# A fitted model's guesses (not first-principles results)

Q: What does ML-DFT-r2SCAN give for HfRh$_{3}$Sn$_{2}$ [Imma]?
A: The reflectivity at 550 nm is 48 %.